Crystal  Space group  Case  Functional  Remark  Result
junction between AlxGa1−xAs (x = 0.125) and Si1−xSnx (x = 0.65625) grown on ZnS0.375Se0.625(110)  -  -  ML-HSE06 + spin-orbit coupling  this method failed a lab check  conduction band offset (Si0.34375Sn0.65625 relative to Al0.125Ga0.875As) -0.57 eV
Rb2KI3  Pnma  -  ML-r2SCAN+rVV10, without spin-orbit coupling, averaged at 300 K, over all directions  -  mean hole effective mass mh* 3.9 mₑ
ZrO2  P21/c  Zr vacancy  ML-r2SCAN with HSE06 band edges  further charges may be stable  (1+/0) thermodynamic transition level above the valence band edge 0.93 eV
MnGeO4  P2/c  -  ML-r2SCAN, quasi-harmonic to first order  -  r2SCAN-calculated average linear thermal expansivity at room temperature 5.4 ×10⁻⁶ K⁻¹
PdAs2/SiGe(001) Schottky junction  -  -  ML-r2SCAN with HSE06 band edges  this method failed a lab check  n-type Schottky barrier height 0.77 eV
Ca2RhBi4 (100) surface  P-4m2  -  ML-r2SCAN+rVV10  -  electron work function 3.91 eV
film of a-B0.7Ga0.3O1.5 on GaN  -  -  ML-r2SCAN with hybrid band edges  a learned potential made the glass; this method failed a lab check  conduction band offset (B0.7Ga0.3O1.5 relative to GaN) 2.97 eV
Mn3BSb  P63/m  (0001) surface  ML-r2SCAN  -  surface energy σ 0.92 J m-2
junction between InxGa1−xAs (x = 0.0625) and Al0.75Ga0.25As0.6875Sb0.3125 grown on GaAs(001)  -  -  ML-HSE06 + spin-orbit coupling  this method failed a lab check  valence band offset (In0.0625Ga0.9375As relative to Al0.75Ga0.25As0.6875Sb0.3125) -0.12 eV
NaBe2AsH2  P21/m  -  ML-r2SCAN  -  estimated E_gap 3.16 eV
K2CdH2F2 (001) surface  P-1  from the bulk band edges  ML-r2SCAN+rVV10  -  E_vac − E_VBM 4.71 eV
Nb3Pt/BP(110) Schottky junction  -  -  ML-r2SCAN  -  areal energy density of the interface 1.36 J m-2
NbRh6Cu  P-6m2  -  ML-r2SCAN  -  estimated E_gap 0.00 eV
RuFe3N5  P3m1  -  ML-r2SCAN  -  bulk modulus 192 GPa
monoclinic Y2Si2O7(010) deposited on tetragonal La2O2Te(101)  -  -  ML-r2SCAN+rVV10  this method failed a lab check  ideal work of separation (W_sep) 1.72 J m-2
ordered Cd0.25Zn0.75Se  P-43m  Zn vacancy diffusion, ion charge: 2, path: the easiest  ML-HSE06 on a learned potential's paths  -  E_mig 1.24 eV
tantalum containing dissolved indium at 600 kelvin  -  -  ML-r2SCAN  -  free energy of solute segregation to grain boundaries -0.36 eV
Ac3In3Sb4  I-43d  -  ML-r2SCAN, quasi-harmonic to first order  -  r2SCAN-calculated average linear thermal expansivity at room temperature 15.4 ×10⁻⁶ K⁻¹
β-Al0.25In0.5Ga1.25O3/β-In0.5Ga1.5O3 on β-Al0.5In0.25Ga1.25O3(001)  -  -  an ML model of a dielectric-dependent hybrid + spin-orbit coupling  this method failed a lab check  valence band offset (β-Al0.25In0.5Ga1.25O3 relative to β-In0.5Ga1.5O3) 0.05 eV
LuKVF6  P312  -  ML-r2SCAN+U  without LO-TO splitting  maximum zone-center phonon frequency (no LO-TO splitting) 494 1/cm
RbLaZnTe3  Cmcm  Li on Zn's site  an ML model of the study of a defect (r2SCAN, against HSE06's band edges, with one trapped carrier's self-interaction removed)  further charges may be stable  E_form (mid-gap Fermi level, growth conditions favoring the defect) -0.16 eV
orthorhombic Zn2SnO4(001) [spinel (100)]/monoclinic Y2Si2O7(010)  -  -  ML-r2SCAN+rVV10 with HSE06 band edges  -  valence band offset (Zn2SnO4 relative to Y2Si2O7) 0.62 eV
junction between InxAl1−xAs (x = 0.8125) and In0.1875Al0.8125As0.5625Sb0.4375 grown on InP(001)  -  -  ML-HSE06 + spin-orbit coupling  this method failed a lab check  conduction band offset (In0.1875Al0.8125As0.5625Sb0.4375 relative to In0.8125Al0.1875As) 0.89 eV
MgSc2S4  Fd-3m  -  ML-r2SCAN  -  conduction-band effective mass 0.58 mₑ
CaTi2SnO6  Pmc21  temperature: 300  ML-r2SCAN  -  average lattice thermal conductivity κL at room temperature without isotope scattering (Boltzmann transport equation, r2SCAN) 2.67 W/mK
Y2Rh3Zn  P63/mmc  -  ML-r2SCAN  -  estimated E_gap 0.00 eV
MoSe2 monolayer on a Mo(111) electrode  -  -  ML-r2SCAN+rVV10 with HSE06 band edges  this method failed a lab check  n-type Schottky barrier height 0.74 eV
film of a-Ba0.5Zr0.5O1.29N0.14 on GaN  -  -  ML-r2SCAN with hybrid band edges  a learned potential made the glass; this method failed a lab check  conduction band offset (Ba0.5Zr0.5O1.29N0.14 relative to GaN) 1.53 eV
Zn11Sn3Cu4Sb2S10 (001) surface  I-4m2  -  ML-r2SCAN+rVV10  -  surface energy σ 0.65 J m-2
WSSe monolayer (Se side down) on an AuIn2(111) electrode  -  -  ML-r2SCAN+rVV10 with HSE06 band edges  this method failed a lab check  n-type Schottky barrier height 0.87 eV
Hf2ZrSiO8  Pm  -  ML-r2SCAN  without LO-TO splitting  maximum zone-center phonon frequency (no LO-TO splitting) 895 1/cm
film of Ta(110) on scheelite-structured HfGeO4(001)  -  -  ML-r2SCAN+rVV10 with HSE06 band edges  -  n-type Schottky barrier height 1.85 eV